{"formula": "Ba2Mn2OSe2F2", "sg": "I4/mmm", "case": "barium interstitial migration, ion charge: 2, path: the easiest", "xc": "ML-HSE06 on a learned potential's paths", "migration energy barrier [eV]": 0.70}